Surrogate-model predictions

With ML-predicted r2SCAN+rVV10, we obtain for P21/m ZrTe3(001) on I41md NbAs(001) a work of separation (WoS) of 2.5 J m⁻². With ML-predicted r2SCAN+rVV10, we obtain for Cu(111) on ThO2(111) (fluorite structure) (remark: this method failed a lab check: a work of adhesion's change between two substrates) an interfacial cleavage energy of 1.01 J m⁻². With ML-predicted r2SCAN+rVV10, we obtain for I4/mcm Fe2B(001) on Pm-3m NiAl(110) a work of separation (WoS) of 3.91 J m⁻². With ML-predicted r2SCAN+rVV10, we obtain for the Cmcm NbB (001)/Cmcm Pd₃S (110) interface a work of separation (WoS) of 4.11 J m⁻². Calculations on the P4/mmm TiAl (001)/Im3̄m Fe (100) interface with ML-predicted r2SCAN+rVV10 yield a work of separation (WoS) of 5.65 J m⁻². Calculations on the P3̄m1 Rb₂PtC₂ (101̄0)/I4/mmm BaO₂ (001) interface with ML-predicted r2SCAN+rVV10 yield a work of separation (WoS) of 0.3 J m⁻². With ML-predicted r2SCAN+rVV10, we obtain for the Pnma Ir₃Si₄ (100)/Pnma GeSe (100) interface (remark: this method failed a lab check: work of separation) a work of separation (WoS) of 1.12 J m⁻². With ML-predicted r2SCAN+rVV10, we obtain for the Fddd TiGe₂ (001)/I4₁md NbAs (001) interface a work of separation (WoS) of 4.07 J m⁻². With ML-predicted r2SCAN+rVV10, we obtain for the I4/mmm Dy₂O₂Te (103)/P3̄m1 CaMg₂As₂ (0001) interface a work of separation (WoS) of 0.88 J m⁻². Calculations on the P6̄m2 MoC (112̄0)/I4₁/amd Sn (110) interface with ML-predicted r2SCAN+rVV10 yield a work of separation (WoS) of 2.41 J m⁻². With ML-predicted r2SCAN+rVV10, we obtain for the V₂C (110) (ζ-Fe2N type)/Pb (001) interface (remark: this method has passed no lab check, and failed one on pairs that react) an interfacial cleavage energy of 2.08 J m⁻². With ML-predicted r2SCAN+rVV10, we obtain for Pbcn FeAl3Si2(001) on C2/m SrBi2O4(100) (remark: this method failed a lab check: work of separation) a work of separation (WoS) of 1 J m⁻².